Estimates for ideal, clean interfaces

surrogate r2SCAN+rVV10 gives Zr₂Ni(110) (I4/mcm) deposited on MgPd(111) (Pm3̄m) a work of separation of 3.35 J/m².
surrogate r2SCAN+rVV10 gives the interface between chromium(110) and TiO2-terminated cubic perovskite-type barium titanate (001) (remark: this method failed a lab check: a work of adhesion's change between two substrates) a work of separation of 2.39 J/m².
surrogate r2SCAN+rVV10 gives YNi₂(111) (Fd3̄m) deposited on lithium(110) (Im3̄m) a work of separation of 1.79 J/m².
surrogate r2SCAN+rVV10 predicts that Pm-3m Ti3InN(110) on C2/m TiO(201) has a work of separation of 3.1 J/m².
surrogate r2SCAN+rVV10 predicts that LuIr₂(100) (Fd3̄m) deposited on potassium(110) (Im3̄m) has a work of separation of 1.45 J/m².
surrogate r2SCAN+rVV10 predicts that Fm-3m La(100) on P-3m1 SiTe2(01-11) has a work of separation of 2.84 J/m².
surrogate r2SCAN+rVV10 predicts that platinum ditelluride (0001) (P3̄m1) deposited on Pt₃Te₄(0001) (R3̄m) has a work of separation of 0.6 J/m².
surrogate r2SCAN+rVV10 predicts that the interface between rhodium(001) and TiAl-terminated antiperovskite-type Ti₃AlN(111) (remark: this method has passed no lab check, and failed one on pairs that react) has a work of separation of 6.14 J/m².
surrogate r2SCAN+rVV10 predicts that Pmmn CuTe(001) on I41/amd ZrSiO4(100) (remark: this method failed a lab check: work of separation) has a work of separation of 0.28 J/m².
surrogate r2SCAN+rVV10 predicts that Ta₃Al₂C(100) (P4₁32) deposited on calcium sulfate (010) (Cmcm) (remark: this method failed a lab check: work of separation) has a work of separation of 1.14 J/m².
surrogate r2SCAN+rVV10 gives pentatitanium trisilicide (101̄1) (P6₃/mcm) deposited on Ba₂ZnBi₂(110) (Ibam) (remark: this method failed a lab check: work of separation) a work of separation of 1.63 J/m².
surrogate r2SCAN+rVV10 gives the interface between osmium(0001) and B-terminated aluminium diboride-type scandium diboride (112̄1) (remark: this method has passed no lab check, and failed one on pairs that react) a work of separation of 4.94 J/m².
surrogate r2SCAN+rVV10 predicts that thorium dioxide (110) (Fm3̄m) deposited on calcium orthostannate (101) (Pbam) has a work of separation of 1.41 J/m².
surrogate r2SCAN+rVV10 gives CoAl(110) on NaF(110) (rock salt structure) (remark: this method failed a lab check: a work of adhesion's change between two substrates) a work of separation of 0.6 J/m².
surrogate r2SCAN+rVV10 predicts that ruthenium(0001) (P6₃/mmc) deposited on Ho₂O₂Se(0001) (P3̄m1) (remark: this method failed a lab check: work of separation) has a work of separation of 1.65 J/m².
surrogate r2SCAN+rVV10 predicts that BaNb₄O₆(001) (P4/mmm) deposited on lithium peroxide (101̄0) (P6₃/mmc) (remark: this method failed a lab check: work of separation) has a work of separation of 0.97 J/m².
surrogate r2SCAN+rVV10 predicts that LaMg₂(111) (Fd3̄m) deposited on tantalum carbide (100) (Fm3̄m) has a work of separation of 2.12 J/m².
surrogate r2SCAN+rVV10 predicts that I4/mmm In(001) on P63/mmc MnTe(10-10) (remark: this method failed a lab check: work of separation) has a work of separation of 0.54 J/m².
surrogate r2SCAN+rVV10 predicts that Im-3m Nb(110) on Fm-3m Co2MnGa(110) has a work of separation of 4.57 J/m².
surrogate r2SCAN+rVV10 gives molybdenum dioxide (100) (P4₂/mnm) deposited on tantalum(V) nitride (110) (Cmcm) (remark: this method failed a lab check: work of separation) a work of separation of 1.26 J/m².
surrogate r2SCAN+rVV10 predicts that CaMg₂Bi₂(0001) (P3̄m1) deposited on calcium oxide (100) (Fm3̄m) has a work of separation of 0.81 J/m².
surrogate r2SCAN+rVV10 gives gallium phosphate (101̄0) (P3₁21) deposited on magnesium bismuthate (101) (P4₂/mnm) a work of separation of 1.09 J/m².
surrogate r2SCAN+rVV10 predicts that iron monostannide (101̄0) (P6/mmm) deposited on gold(111) (Fm3̄m) has a work of separation of 2.17 J/m².
surrogate r2SCAN+rVV10 gives the interface between Cu₃Au(111) and antifluorite-type sodium oxide (110) (remark: this method failed a lab check: a work of adhesion's change between two substrates) a work of separation of 1.1 J/m².